Neural-network predictions for real and hypothetical materials (not calculations):

compound; symmetry; system; method; remark; result
Mg₁₁Mn₂V₈O₂₄; C2/m, no. 12; -; ML-r2SCAN+U; -; effective mass of electrons 6 m_0
Al₀.₄₃₇₅In₀.₅₆₂₅As/In₀.₆₈₇₅Al₀.₀₆₂₅Ga₀.₂₅As₀.₇₅Sb₀.₂₅ heterostructure, pseudomorphic on Zn₀.₅Cd₀.₅Te(001); -; -; ML-HSE06 + spin-orbit coupling; this method failed a lab check; CBO (second layer relative to the first layer) -0.4 eV
RaAg₂GeS₄; I222, no. 23; -; ML-r2SCANh; -; heat of formation -0.9 eV atom⁻¹
Cr2ZrTaO8; Cmmm; (221) surface; an ML model of the study of adsorption in HSE06+D4 (starting from r2SCAN+rVV10's structures); -; E_ads of CO (HSE06+D4) -1.0 eV
N₂₁H₁₄FIO₂Se; P1̄, no. 2; -; ML-r2SCAN+rVV10; -; heat of formation -0.1 eV atom⁻¹
Ga₀.₅Al₀.₅P/AlP heterostructure, pseudomorphic on GaAs(110); -; -; ML-HSE06 + spin-orbit coupling; this method failed a lab check; CBO (second layer relative to the first layer) -0.2 eV
BaNd2PtO5; P4/mbm; -; ML-hybrid DFT (HSE06); 4f levels left out; predicted band-gap energy 3.8 eV
NiCaCuGa; F4̄3m, no. 216; (110) surface; ML-DFT (r2SCAN); -; electron work function 3.0 eV